Estimated by a model fitted to DFT

zircon, ZrSiO4, La_Zr substitutional defect paired with Hf on the Zr sublattice at nearest-neighbour distance / estimated HSE06 (remark: shallow levels aren't counted) / energy of the +1/0 transition below the conduction band bottom: 6.29 eV